Machine-learning estimates, not calculations

estimated HSE06 predicts that F at an interstitial site directly beside Cd on the In sublattice in bixbyite In2O3 in Ia-3 (remark: shallow levels aren't counted) has a +1/0 transition level relative to the CBM (downward) of 2.3 eV.
ML-HSE06 gives the B_Hf-La_Si complex in hafnon, HfSiO4 an association energy for B_Hf(-1) + La_Si(-1) → B_Hf–La_Si(-2) of 1.05 eV.
surrogate HSE06 predicts that Cu on Ga's site next to N on O's site in β-Ga2O3 has a complex binding energy with E_F at mid-gap of 0.66 eV.
ML-HSE06 gives a nearest-neighbor pair of an extra, interstitial O atom and Mn on the Si site in c-Si a binding energy of the +1 complex of 0.49 eV.